Q: What does ML-HSE give for Sr2GeAs2 (P4/mbm)?
A: The estimated VBM–CBM gap is 0.00 eV.

Q: What does ML-HSE give for LiH2AsO4 (Pbam)?
A: The estimated VBM–CBM gap is 6.03 eV.

Task: estimate the ML model of an optimally tuned hybrid result for AgBO2 (Pna21).
Answer: estimated VBM–CBM gap 3.53 eV

Q: What does ML-HSE give for AgLiB2O6 (R3)?
A: The estimated VBM–CBM gap is 2.15 eV.

Task: estimate the ML-HSE result for TaCl2F2 (Immm).
Answer: estimated VBM–CBM gap 3.13 eV

Q: What does ML-DD-RSH-CAM with spin-orbit coupling give for InAsSc2S6 (P1)?
A: The estimated VBM–CBM gap is 2.06 eV.

Task: estimate the ML-HSE result for LaFe5B2O12 (F-43m).
Answer: estimated VBM–CBM gap 2.91 eV

Q: What does ML-HSE give for NaAg5IrCl13 (F-43m)?
A: The estimated VBM–CBM gap is 0.00 eV.